Estimates, from a fitted model

Columns: ML-estimated band gap [eV]; ML-estimated Debye θ [kelvin]
AlRbSe<sub>2</sub>, 3.53 162
Ga<sub>3</sub>Tl<sub>3</sub>Ge<sub>7</sub>S<sub>20</sub>, 2.73 225
YbMg<sub>4</sub>B<sub>3</sub>O<sub>10</sub>, 3.87 623
Al0.05Ga1.95O3, 5.01 563
Ga<sub>2</sub>AgTe<sub>3</sub>Br, 1.66 166
Zn<sub>1.02</sub>Ge<sub>0.77</sub>Si<sub>0.2</sub>Cu<sub>1.3</sub>Se<sub>4</sub>Ag<sub>0.8</sub>, 1.49 236
ZnIn<sub>2</sub>Se<sub>2.59</sub>S<sub>1.41</sub>, 2.18 216
Ag<sub>3</sub>NbO<sub>3.6</sub>Se<sub>0.4</sub>, 2.04 212
CuInSe1.52S0.48, 1.10 230
RbLu₂AsS₇, 2.46 219
Sr3Fe1.94Sc0.06O5Br2, 2.11 319
Yb4Ti(SeO)4, 0.88 255
Ho<sub>9</sub>La<sub>10</sub>Te<sub>27</sub>, 0.78 191
CsAgS4, 2.19 157
TaKSiS<sub>5</sub>, 1.98 234
ErWN3 [R3c], 1.64 368